Approximate values from a learned model for real and hypothetical materials.

Calculations on the copper(110)/single-layer molybdenum diselenide junction with ML-r²SCAN+rVV10 with HSE06 band edges (remark: this method failed a lab check) yield an n-type SBH of 0.6 eV.
Calculations on Li on Be's site in BeSe in P63mc with ML-r²SCAN with HSE06 band edges (remark: further charges may be stable) yield a (0/-) CTL above the VBM of 0.4 eV.
With ML-r²SCAN with HSE06 band edges, we obtain for a Cu vacancy defect (Vac_{Cu}) in trigonal SnCu2MgS4 in P3_121 (remark: further charges may be stable) a (0/-) CTL above the VBM of 0.1 eV.
Calculations on rhombohedral Cu3AgS8 in R-3 with ML-r²SCAN+rVV10 yield a modulus of rigidity of 36 GPa.
With ML-r2SCAN meta-GGA, we obtain for the (015) face of orthorhombic ZrBa3O5 in Immm a surface energy σ of 0.8 J/m^2.
With ML-r²SCAN+rVV10, we obtain for rhombohedral CaNa2Se2 in R-3m a ΔEf of -1.7 eV/atom.
With ML-r²SCAN with hybrid band edges, we obtain for the gallium nitride/a-Si0.6Dy0.4O1.8 interface (remark: a learned potential made the glass; this method failed a lab check; 4f levels left out) an electron barrier height of 3.0 eV.
Calculations on the (100) face of orthorhombic GaMgN2 in Pna2_1 with ML-r2SCAN meta-GGA yield a VBM depth below vacuum of 4.5 eV.